A fitted model's guesses for possibly hypothetical materials.

compound; symmetry; case; method; remark; result
DyCu2Ga3; No. 191; -; ML-r2SCAN; -; electrical resistivity at 300 K 17.3 μΩ cm
47TiO2-35ZrO2-18SrO glass (mol%); -; -; ML-r2SCAN+rVV10; a learned potential made the glass; density 4.57 g/cm3
Si19Ge21Te60 glass; -; -; ML-r2SCAN+rVV10; a learned potential made the glass; formation energy per atom 0.05 eV/atom
Ti2SiP2O11; Im-3m; (211) surface; ML-r2SCAN+rVV10; -; surface formation energy 0.93 J m⁻²